| crystal | space group | case | functional | work function Φ [eV] |
|---|---|---|---|---|
| Ru6O | P2221 | (130) surface | ML-r2SCAN meta-GGA | 4.81 |
| RhY3Si2 | Pnma | (100) surface | ML-r2SCAN meta-GGA | 3.43 |